Estimated by a model fitted to DFT

According to ML-HSE06 hybrid DFT, the C–Cu complex (C(O)–Cu(Si)) in quartz (silicon(IV) oxide) (#154) (remark: shallow levels aren't counted) has an E_CBM - E(2+/+) of 5.77 eV.

According to estimated HSE06 hybrid DFT, the Nb–Ti complex (Nb(Hf)–Ti(Hf)) in baddeleyite-type hafnium(IV) oxide has an E_bind for (Nb(Hf)–Ti(Hf)) (q = +2) from Nb(Hf) (q = +1) + Ti(Hf) (q = +1) (energy cost of separating the pair) of -0.1 eV.

According to ML-predicted HSE06 hybrid DFT, the Mo–Te complex (Mo(In)–Te(O)) in bixbyite diindium trioxide (remark: shallow levels aren't counted) has an E(2+/+) - E_VBM of 2.15 eV.

At the ML-predicted HSE06 hybrid DFT level, migration of the Mo interstitial in rutile germanium(IV) oxide (2+ charge state) shows a migration barrier of 1.87 eV.

According to ML-predicted HSE06 hybrid DFT, the Cd–Si complex (Cd(Y)–Si(Y)) in C-type yttrium sesquioxide has an E_bind for (Cd(Y)–Si(Y)) (q = +3) from Cd(Y) (q = +1) + Si(Y) (q = +2) (energy cost of separating the pair) of 0.41 eV.

According to ML-estimated HSE06 hybrid DFT, the Li–N complex (Li(Mg)–N(O)) in magnesium monoxide has an E_bind for EF at the CBM (energy cost of separating the pair) of -0.65 eV.

At the surrogate HSE06 hybrid DFT level, the Al–Li complex (Al(B)–Li(i)) in h-boron nitride shows an E_bind for (Al(B)–Li(i)) (q = +1) from Al(B) (q = 0) + Li(i) (q = +1) (energy cost of separating the pair) of 0.54 eV.

According to surrogate HSE06 hybrid DFT, Te on S's site next to Zn on Mo's site in 2H-MoS2 (P63/mmc) has an E_bind for (Te(S)–Zn(Mo)) (q = -3) from Te(S) (q = 0) + Zn(Mo) (q = -3) (energy cost of separating the pair) of 0.29 eV.